# Output of a DFT surrogate for real and hypothetical materials (not calculations)

ML-hybrid DFT (HSE06) run on U2O2Te [I4/mmm, #139] finished: predicted E_gap = 0.77 eV
ML-hybrid DFT (HSE06) run on Ag2 Al2 Se3 Te1 [C2, no. 5], gold-on-tellurium substitution (remark: further charges may be stable) finished: (−1/0) acceptor level above the valence band = 1.03 eV
ML-r2SCAN+rVV10 with HSE06 band edges run on ML BiOCl/Ru(10-10) interface (remark: this method failed a lab check) finished: Ec − EF at the interface = -0.29 eV
ML-DFT (r2SCAN) run on BaCaAg4 [P6/mmm] finished: predicted E_gap = 0.00 eV
ML-r2SCAN+U run on V2FeTeO7 [P-1, #2], paired Fe-on-V and V-on-Fe antisites, charge: 0 finished: total energy change on exchanging the positions of two nearby atoms = 0.76 eV
ML-r2SCAN+U run on Cr2BeO4 [Fd-3m, #227] (remark: without LO-TO splitting) finished: highest-frequency Γ mode without LO–TO splitting = 789 cm-1
ML-r2SCAN+rVV10 run on amorphous Al58Mg37Si5 oxide (remark: a learned potential made the glass) finished: density (d) = 3.00 g/cm3
ML-r2SCAN with HSE06 band edges run on NaCr3S5 [C2/m], Te on Cr's site (remark: further charges may be stable) finished: (0/+1) donor level above the valence band = 1.34 eV